Machine-learning estimates:

| Crystal | Symmetry | Functional | Result |
|---|---|---|---|
| junction between AlxGa1−xAs (x = 0.625) and InxAl1−xP (x = 0.5625), (001) orientation, at the in-plane lattice constant of GaAs | - | ML-HSE06 + SOC | estimated E_g(second layer) 2.20 eV |
| TaIrTe4 | Cm | ML-DFT-r2SCAN | elastic stiffness constant C44 21.9 GPa |
| Zr6NbAu5 | No. 65 | ML-DFT-r2SCAN | electronic DOS g(E_F) 0.90 per eV per atom |
| Sb4S10 | No. 2 | ML-r2SCAN+rVV10 shifted to the HSE06 gap | Abbe number 7.1 |
| Sc4ZnCo8Ni3Ir2 | P4/mmm | ML-DFT-r2SCAN | spectral reflectance R(λ) at 650 nm 59.3 % |
| junction between AlxGa1−xP (x = 0.25) and Si1−xGex (x = 0.65625), (001) orientation, at the in-plane lattice constant of GaAs0.4375P0.5625 | - | ML-HSE06 + SOC | estimated E_g(second layer) 0.96 eV |
| W2TeS3 | P63/mmc | ML-r2SCAN shifted to the HSE06 gap + SOC | static refractive index n(0) 3.62 |
| KNiThSe3 | No. 2 | ML-r2SCAN+rVV10 | effective hole mass for density of states calculations 6.8 m0 |